formula	symmetry	functional	shear modulus G [GPa]
Au2TaF3	P1, no. 1	ML-r²SCAN	16.3